Compound; Space group; Method; Remark; Result
Ca3BiN (110) [Pm-3m]/SiC2N4 (111) [Pn-3m] interface; -; ML-r2SCAN+rVV10; -; interfacial dipole shift -1.54 eV
amorphous (HfO2)0.95(SrO)0.05; -; ML-r2SCAN+rVV10; a learned potential made the glass; avg. CN of cations 6.47
YNi4Zn2; P21; ML-r2SCAN; -; net magnetization 0.043 T
La3Au2Al7; R-3m; ML-r2SCAN; -; interband imaginary permittivity ε″ at 5 eV 7.60